Estimated by a model fitted to DFT

Cmcm TiSi2 (001) covered by Fm-3m Cu (100)
functional: ML-r2SCAN+rVV10
interface separation energy: 2.93 J m⁻²

P6_3/mmc Os (10-10) covered by Fm-3m CoSi2 (111)
functional: ML-r2SCAN+rVV10
interface separation energy: 4.37 J m⁻²

P-62m CaAgP (10-10) covered by P6_3/mmc Sm (0001)
functional: ML-r2SCAN+rVV10
remark: this method failed a lab check: work of separation
interface separation energy: 2.25 J m⁻²

Pm-3m ScAl3(110) on R-3m Bi(0001)
functional: ML-r2SCAN+rVV10
interface separation energy: 1.01 J m⁻²

P4_2/mnm MgH2 (100) covered by Pnma BaCeO3 (001)
functional: ML-r2SCAN+rVV10
interface separation energy: 1.15 J m⁻²

In(101) on BiOCl(001) (matlockite structure)
functional: ML-r2SCAN+rVV10
remark: this method failed a lab check: a work of adhesion's change between two substrates
work of interfacial separation per unit area: 0.35 J m⁻²

Ni (111) bonded to MgSiN2 (100)
functional: ML-r2SCAN+rVV10
remark: this method failed its lab check
work of interfacial separation per unit area: 2.39 J m⁻²

P4_2/mnm SnO2 (110) covered by Pa-3 RuTe2 (100)
functional: ML-r2SCAN+rVV10
interface separation energy: 1.05 J m⁻²

Cmcm TiSi2(010) on Im-3m V(111)
functional: ML-r2SCAN+rVV10
interface separation energy: 5.03 J m⁻²

P2_1/m TaSe3 (10-2) covered by P4/mbm Nb3Si2 (100)
functional: ML-r2SCAN+rVV10
interface separation energy: 2.62 J m⁻²

P4/nmm PrOCl (001) covered by R-3m NaHoS2 (10-14)
functional: ML-r2SCAN+rVV10
interface separation energy: 0.76 J m⁻²

P63/mmc WB2(0001) on Pbcn W2C(010)
functional: ML-r2SCAN+rVV10
interface separation energy: 5.88 J m⁻²